Properties predicted by machine learning (not first-principles results):

ML-r2SCAN+rVV10 predicts that the (0001) surface plane of Au3 K1 S2 (#164) has a surface energy per unit area of 0.32 J m⁻².

an ML model of a learned potential gives amorphous Si63Al37 oxide a volumetric mass density of 2.36 g/cc.